# Approximate values from a learned model (not simulated directly)

[ML-r²SCAN+U] erbium orthoferrite [C2/m], temp. 300 K: monoisotopic lattice thermal conductivity = 8 W/(m K)
[ML-r²SCAN+rVV10] Cu3PSe2S2 [Pmn2_1]: isotopically pure average lattice thermal conductivity at 300 K (r2SCAN, BTE) = 2.8 W/(m K)
[ML-r²SCAN+rVV10] K3Y4CuPb4Se12 [Cmcm]: isotopically pure average lattice thermal conductivity at 300 K (r2SCAN, BTE) = 0.9 W/(m K)
[ML-r²SCAN+rVV10] ordered Hg0.5Cd0.5Se [P-4m2], temperature: 300: isotopically pure average lattice thermal conductivity at 300 K (r2SCAN, BTE) = 0.8 W/(m K)
[ML-r²SCAN] Mg4Si2SnGeP8 [C2/m]: isotopically pure average lattice thermal conductivity at 300 K (r2SCAN, BTE) = 12 W/(m K)
[ML-r²SCAN] BeHfO3 [Amm2], temperature: 300: isotopically pure average lattice thermal conductivity at 300 K (r2SCAN, BTE) = 17 W/(m K)
[ML-r²SCAN] CdAlSbS [Pna2_1], temp. 300 K: monoisotopic lattice thermal conductivity = 6 W/(m K)
[ML-r²SCAN] Ca2YNbO6 [C2/m], temp. 300 K: monoisotopic lattice thermal conductivity = 3 W/(m K)